crystal & symmetry & functional & direct absorption at 589 nm [per μm] \\
\hline
C$_{9}$H$_{10}$N$_{4}$O & P$\bar{1}$ & ML-r2SCAN+rVV10 shifted to the HSE06 gap & 0 \\
Ba8 O3 S1 Se3 Te1 & Pc & ML-r2SCAN+rVV10 shifted to the HSE06 gap & 0 \\
NaCaLaSnF9 & Cc & ML-r2SCAN shifted to the HSE06 gap & 0 \\
Mo1 O4 Sn1 & Cmmm & ML-r2SCAN+U shifted to the HSE06 gap & 3 \\